Machine-learning estimates, not calculations

## wurtzite AlN, one N atom in an interstitial position paired with the Li_Al substitutional defect at nearest-neighbour distance
ML-HSE06 results
remark: shallow levels aren't counted
ε(+3/+2) referenced to the valence band edge: 0.12 eV

## α-Al2O3, nearest-neighbor pair of a Li_Al substitution and a Fe_Al substitution
estimated HSE06 results
remark: shallow levels aren't counted
transition level above valence band (-1/-2): 2.14 eV

## beta-Ga2O3 [C2/m], As on O's site next to C on Ga's site
ML-predicted HSE06 results
remark: shallow levels aren't counted
+2/+1 ionization level above the VBM: 2.12 eV

## crystalline InGaZnO4, with Ga and Zn ordered in rows, Si_Ga-O_i pair
ML-estimated HSE06 results
remark: shallow levels aren't counted
thermodynamic charge transition level (+2/+1) from the valence band: 0.08 eV